Neural-network predictions (not calculations).

With ML-r²SCAN, we obtain for Pd6Ag3Sb (P21/m) a net magnetic moment μ of 0.00 μB per atom.

Calculations on MgZrNi$_{2}$Sb$_{2}$ (I$\bar{4}$2d) (temperature: 300 K) with ML-r2SCAN+rVV10 yield a four-phonon scattering as a percentage of all scattering of heat-carrying phonons of 3.6.

With ML-r²SCAN, we obtain for LiNbS$_{3}$ (Cmcm) (temperature: 300 K) a heat-capacity-weighted mean anharmonic linewidth relative to frequency (%) of 4.0.

With ML-r2SCAN+rVV10, we obtain for a neutral Se vacancy (VSe) in SrHf$_{4}$Se$_{8}$ (R$\bar{3}$m) a vacancy-induced change in total magnetic moment of 0.01 μ_B.

Calculations on Ag10Ge9Pd3Pt2 (Cmmm) with ML-r²SCAN yield an RMS Fermi velocity of 6.7 ×10⁵ m/s.

With ML-r2SCAN+rVV10, we obtain for Li$_{2}$PbCl$_{4}$ (I$\bar{4}$2d) a m$_{e}$* in the ab plane of 1.0 m0.

Calculations on Zn$_{2}$AlSe$_{4}$ (I$\bar{4}$) with ML-r2SCAN+rVV10 yield a total density of states (TDOS) at E$_{F}$ of 0.7 per eV per atom.

Calculations on Ca$_{5}$Al$_{4}$Fe$_{3}$Ni$_{2}$PtAu (I4/mmm) with ML-r²SCAN yield a light transmittance τ$_{v}$ of a 10 nm layer of 31 %.

With ML-r2SCAN+rVV10 with HSE06 band edges, we obtain for a Te vacancy (VTe) in SrCaZnBi$_{2}$Te$_{6}$ (I4$_{1}$/a) (in the growth regime where the defect forms most readily) (remark: further charges may be stable) an E$_{f}$(q = +2, E$_{F}$ = E$_{VBM}$) of 0.1 eV.

Calculations on PdPtTi$_{5}$ (Cmmm) with ML-r²SCAN yield an atomisation energy per atom including spin-orbit effects of 5.2 eV atom⁻¹.

With ML-r²SCAN, we obtain for Cs$_{3}$ScMn$_{2}$AlO$_{8}$ (C2) an average longitudinal optical (LO) phonon energy of 40 meV.

With ML-r²SCAN, we obtain for MoNi$_{5}$ (Amm2) an elastic stiffness constant C$_{11}$ of 387 GPa.